These calculated values have been blurred a little, so none is exact.

Modelling Y on Ti's site next to interstitial H in anatase TiO2 (I41/amd) with approximate HSE, one finds that the (+/0) level relative to the valence band maximum is about 1.1 eV.
Question: For gallium substituted for germanium or silicon at the interface of Si₀.₅Ge₀.₅ grown on Si(111) (1.95 x 10^14 cm^-2) (remark: the alloy is an ordered stand-in), what is the energy for Si-site substitution in the Si₀.₅Ge₀.₅ interior with respect to the main interfacial site in approximate HSE? Answer: about -0.04 eV.
If you need the binding energy of the complex (neutral defects, energy cost of separating the pair) for Cu on Ga's site next to interstitial Li in zinc-blende GaAs (F-43m), approximate HSE gives about 1.6 eV.
Q: What is the approximate HSE binding energy of the complex (neutral defects, energy cost of separating the pair) for Si_In-V_P in cubic InP (F4̄3m)? A: 0.6 eV.
In approximate r²SCAN, the lowest energy found relative to the nearest-neighbour configuration for defects 3.83 Å apart in charge state +1 associated with Mg_In-V_O in c-In₂O₃ is about 0.4 eV.
Turning to a Σ13(510) grain boundary in Cu with C at interstitial site 1, O at the roomy substitutional site and a vacancy at the tight site, the approximate r2SCAN (Ansatz, on a learned potential's structure, mesh ang: 32) E_seg per defect amounts to -0.94 eV.
[approximate r²SCAN] The solute segregation energy ΔE_seg referenced to a bulk-like site in Si for Al in place of Ge or Si at the interface of Si0.5Ge0.5 on Si(001) (0.84×10¹⁴ per cm²) (remark: the alloy is an ordered stand-in) is -0.3 eV.
The approximate dielectric-dependent hybrid+SOC prediction for the valence band offset (β-Ga₂O₃ relative to β-AlIn₀.₅Ga₀.₅O₃) of the β-Ga₂O₃/β-AlInₓGa₁₋ₓO₃ (x = 0.5) heterojunction (substrate: β-Al₀.₂₅Ga₁.₇₅O₃(010)) (remark: this method failed a lab check: barrier for holes) is -0.01 eV.
As for interstitial cobalt (Coᵢ) diffusion in cuprite Cu₂O (neutral, unpaired electrons: 3) (remark: The search reached its limit of time before it had tried every likely hop, so a lower path is likelier than usual; Not every hop of the path was converged in the final supercell), the three-dimensional migration energy with approximate HSE comes out at about 0.65 eV.
